formula  functional  remark  Schottky barrier height for electrons [eV]
SrMg(110)/BAs(110) contact  ML-r2SCAN+rVV10 with HSE06 band edges  this method failed a lab check  1.34
Mo₃Ge(100)/ThO₂(110) contact  ML-r2SCAN+rVV10 with HSE06 band edges  this method failed a lab check  2.08
ZrTe₂(0001)/MgAl₂O₄(100) contact  ML-r2SCAN+rVV10 with HSE06 band edges  this method failed a lab check  2.96
Fm-3m Au(111) on I4/mmm La2O2Te(102)  ML-r2SCAN+rVV10 with HSE06 band edges  this method failed a lab check  2.20
Ni₂B(110)/NaCl(100) contact  ML-r2SCAN+rVV10 with HSE06 band edges  this method failed a lab check  2.29
WSi₂(110)/Li₂Te(110) contact, fit 2  ML-r2SCAN+rVV10 with HSE06 band edges  this method failed a lab check  1.14
NdMg₂(100)/Zn₂SnO₄(001) [spinel (100)] contact  ML-r2SCAN+rVV10 with HSE06 band edges  this method failed a lab check; 4f levels left out  -0.26
Cmcm ScSi(010) on Pm-3m TlBr(110)  ML-r2SCAN+rVV10 with HSE06 band edges  this method failed a lab check  -0.36
R-3 Pd20Te7(10-11) on I-42d MgGeP2(110)  ML-r2SCAN+rVV10 with HSE06 band edges  this method failed a lab check  1.05
Fe(110)/K₂Te(111) contact  ML-r2SCAN+rVV10 with HSE06 band edges  this method failed a lab check  0.30
LaB₆(111)/ZnSb₂O₆(100) contact  ML-r2SCAN+rVV10 with HSE06 band edges  this method failed a lab check  -0.42
Pm-3m NdZn(100) on Pnma PrScO3(101)  ML-r2SCAN+rVV10 with HSE06 band edges  this method failed a lab check; 4f levels left out  1.49
tetragonal MoO₂(100)/SiB₃(100) contact  ML-r2SCAN+rVV10 with HSE06 band edges  this method failed a lab check  1.07
Im-3m V(110) on I41/amd Mg2NF(001), fit 3  ML-r2SCAN+rVV10 with HSE06 band edges  this method failed a lab check  0.92
ScRh₃(100)/MgMoN₂(101̄2) contact  ML-r2SCAN+rVV10 with HSE06 band edges  this method failed a lab check  1.18
Im-3m Ta(110) on Fd-3m ZnAl2O4(110), fit 2  ML-r2SCAN+rVV10 with HSE06 band edges  this method failed a lab check  2.09